Neural-network predictions for known or invented materials

Calculations on GaBiY₂O₇ (P1̄) with ML-DFT (r2SCAN) yield a lattice contribution to the thermal conductivity at 300 K (directional average, single isotope per element, r2SCAN + BTE) of 3.24 W m⁻¹ K⁻¹.
With ML-DFT (r2SCAN), we obtain for Ta₂Sc₃RbTe₂O₁₆ (P2/c) (at 300 K) a lattice thermal conductivity κ_l in the absence of isotopic disorder of 3.8 W m⁻¹ K⁻¹.